Estimates, from a fitted model

# ML-estimated band gap [eV]; ML-estimated bulk modulus [GPa]; ML-estimated Debye θ [K]; ML-estimated room-temperature thermal conductivity [W/(cm K)]; ML-estimated formation enthalpy [eV per atom]
barium cadmium yttrium selenide Ba6.4Cd1.6Y4Se15 is 2.3 44.7 213 0.0070 -2.03
AsEuLiS4 is 1.7 34.7 237 0.0134 -1.17
cubic calcium bismuth oxide Ca3BiO (Pm-3m, cubic) is 1.0 60 310 0.0474 -1.83
Sb2Te2.95S0.05 is 0.29 35.3 163 0.0113 -0.12
Br4GeO4Pb4 is 3.2 31.2 155 0.0053 -1.28
Gd0.05Y0.95VO4 is 3.8 132 465 0.088 -3.21
Sr0.96Ba0.04O is 5.5 90 413 0.052 -3.05
I0.08Cl0.92Pb is 1.8 28.4 130 0.0085 -0.84